According to ML-r²SCAN+rVV10, orthorhombic PtSc₂VS₆ (space group #22) has a heat of formation of -1.43 eV atom⁻¹.